Machine-learning estimates, not calculations

Within ML-predicted r2SCAN+rVV10, Ti2GaN(0001) on top of CdCl2(0001) (remark: this method failed a lab check: work of separation) is found to have a work of separation (WoS) of 1.89 J/m².
cubic NbN(100) on top of In6WO12(12-3-1) was studied in ML-predicted r2SCAN+rVV10 (remark: this method failed a lab check: work of separation), where its work of separation (WoS) equals 2.16 J/m².
YPt2(110) on top of Nb2AlC(0001) was studied in ML-predicted r2SCAN+rVV10, where its work of separation (WoS) equals 4.43 J/m².
Within ML-predicted r2SCAN+rVV10, Nb(100) on top of Ta2C(0001) is found to have a work of separation (WoS) of 4.61 J/m².
Within ML-predicted r2SCAN+rVV10, P42/mnm TiO2(101) on Pnma YScO3(110) is found to have a work of separation (WoS) of 1.91 J/m².
cubic NbN(100) on top of TiB2(10-12) was studied in ML-predicted r2SCAN+rVV10, where its work of separation (WoS) equals 4 J/m².
Within ML-predicted r2SCAN+rVV10, P-3m1 Ge2As2Te5(0001) on Fm-3m ZrO2(111) is found to have a work of separation (WoS) of 0.3 J/m².
Within ML-predicted r2SCAN+rVV10, HoS(100) on top of NbRu(111) is found to have a work of separation (WoS) of 2.64 J/m².
P-6m2 MoC(11-20) on Pnma Ru2Si(010) was studied in ML-predicted r2SCAN+rVV10, where its work of separation (WoS) equals 4.3 J/m².
Within ML-predicted r2SCAN+rVV10, TiAl3(101) on top of LaZn5(10-10) is found to have a work of separation (WoS) of 2.76 J/m².
Cs2GeF6(110) on top of TbN(100) was studied in ML-predicted r2SCAN+rVV10, where its work of separation (WoS) equals 0.51 J/m².
Fm-3m NbN(100) on Pmmn Cu3Ge(001) was studied in ML-predicted r2SCAN+rVV10, where its work of separation (WoS) equals 1.67 J/m².
Within ML-predicted r2SCAN+rVV10, Pt(001) on YTaO4(−111) (M′-fergusonite structure) (remark: this method failed a lab check: a work of adhesion's change between two substrates) is found to have an interfacial cleavage energy of 1.07 J/m².
Within ML-predicted r2SCAN+rVV10, TiB(001) on top of Ni3Sn4(001) is found to have a work of separation (WoS) of 3.39 J/m².
Fe3Al(100) on top of MoSe2(0001) was studied in ML-predicted r2SCAN+rVV10 (remark: this method failed a lab check: work of separation), where its work of separation (WoS) equals 1.22 J/m².
Within ML-predicted r2SCAN+rVV10, P42/n Zr3Si(110) on P63mc GaN(11-20) (remark: this method failed a lab check: work of separation) is found to have a work of separation (WoS) of 3.51 J/m².